Estimated by a model fitted to DFT

estimated HSE run on monoclinic hafnia in P2_1/c, #14, Al-K pair (Al_Hf–K_i) (remark: shallow levels aren't counted) finished: E(+1/0) - E_VBM = 0.62 eV